compound; symmetry; method; valence-band hole effective mass [m₀]
Rb6BaBr8; No. 225; ML-r2SCAN+rVV10; 7.3
Li2SnCl6; No. 36; ML-r2SCAN+rVV10; 3.08